ML-r2SCAN+rVV10 gives Sr2La3Te6(010) (space group C2/m) a surface energy of 0.6 J/m^2.
ML-r2SCAN gives TiBi3(100) (space group C2/m) a surface energy of 0.2 J/m^2.